These calculated values have been blurred a little, so none is exact.

Estimated valence-band edge of PtSe2 above that of LaOBr for LaOBr on PtSe2 (remark: this method failed a lab check: barrier for holes) (approximate r²SCAN+rVV10 with HSE06 band edges): about 2.7 eV.
The approximate r²SCAN+rVV10 with HSE06 band edges result for the valence-band edge of BiTeI above that of MoTe2 of a MoTe2/BiTeI van der Waals heterostructure (remark: unreliable, as it has next to no gap; this method failed a lab check: barrier for holes) is about -1.4 eV.
When an InSe/SnS2 van der Waals heterostructure (remark: this method failed a lab check: barrier for holes) is treated with approximate r²SCAN+rVV10 with HSE06 band edges, the valence-band edge of SnS2 above that of InSe is -0.83 eV.
Approximate r²SCAN+rVV10 with HSE06 band edges puts the valence-band edge of MoO3 above that of PtS2 for a PtS2/MoO3 van der Waals heterostructure (remark: unreliable, as it has next to no gap; this method failed a lab check: barrier for holes) at -2.2 eV.
The entry for a WSeTe/WSSe van der Waals heterostructure (remark: this method failed a lab check: barrier for holes) records the approximate r²SCAN+rVV10 with HSE06 band edges valence-band edge of WSSe above that of WSeTe as -0.80 eV.
Checked the approximate r²SCAN+rVV10 with HSE06 band edges valence-band edge of HfS2 above that of PtSe2 for a PtSe2/HfS2 van der Waals heterostructure (remark: this method failed a lab check: barrier for holes) and got about -0.9 eV.
The approximate r²SCAN+rVV10 with HSE06 band edges value of the valence-band edge of MoS2 above that of Mo0.5W0.5S2 for a MoxW1−xS2 (x = 0.5)/MoS2 van der Waals heterostructure (remark: this method failed a lab check: barrier for holes) is about -0.35 eV.
The valence-band edge of WSe2 above that of MoTeSe obtained with approximate r²SCAN+rVV10 with HSE06 band edges for a MoTeSe/WSe2 van der Waals heterostructure (remark: this method failed a lab check: barrier for holes) is about 0.55 eV.
For a ZrSSe/WSe2 van der Waals heterostructure (remark: this method failed a lab check: barrier for holes), approximate r²SCAN+rVV10 with HSE06 band edges gives the valence-band edge of WSe2 above that of ZrSSe as 1.4 eV.
The approximate r²SCAN+rVV10 with HSE06 band edges number for the valence-band edge of WS2 above that of Ca(OH)2 of Ca(OH)2 on WS2 (remark: this method failed a lab check: barrier for holes) is -0.26 eV.
At the approximate r²SCAN+rVV10 with HSE06 band edges level, the valence-band edge of MoSi2N4 above that of LaOBr for a LaOBr/MoSi2N4 van der Waals heterostructure (remark: this method failed a lab check: barrier for holes) is about 1.92 eV.
Applied to a Mg(OH)2/CdBr2 van der Waals heterostructure (remark: this method failed a lab check: barrier for holes), approximate r²SCAN+rVV10 with HSE06 band edges gives the valence-band edge of CdBr2 above that of Mg(OH)2 as -2.22 eV.
The approximate r²SCAN+rVV10 with HSE06 band edges valence-band edge of WSeS above that of BiTeBr for a BiTeBr/WSeS van der Waals heterostructure (remark: this method failed a lab check: barrier for holes) is 0.82 eV.
Note that the approximate r²SCAN+rVV10 with HSE06 band edges valence-band edge of MoSe2 above that of ZrSe2 for a ZrSe2/MoSe2 van der Waals heterostructure (remark: this method failed a lab check: barrier for holes) is about 0.9 eV.
For a BN/CaFI van der Waals heterostructure (remark: this method failed a lab check: barrier for holes), the valence-band edge of CaFI above that of BN at the approximate r²SCAN+rVV10 with HSE06 band edges level of theory is -0.41 eV.
For a BiTeBr/In2Se3-down van der Waals heterostructure (remark: this method failed a lab check: barrier for holes), the valence-band edge of In2Se3-down above that of BiTeBr at the approximate r²SCAN+rVV10 with HSE06 band edges level of theory is about 1.39 eV.
The valence-band edge of WSe2 above that of CaFI for CaFI on WSe2 (remark: this method failed a lab check: barrier for holes), according to approximate r²SCAN+rVV10 with HSE06 band edges, is about 1.62 eV.
